Output of a DFT surrogate.

## Fe1 O5 Se2 in C2/c, no. 15, neutral V_O, under oxygen-rich conditions
ML-r2SCAN+U results
formation energy: 2.46 eV

## I41/a SrMoO4(112) on P-3m1 Mg3Sb2(0001)
ML-r2SCAN+rVV10 with HSE06 band edges results
valence offset (film less substrate): -4.92 eV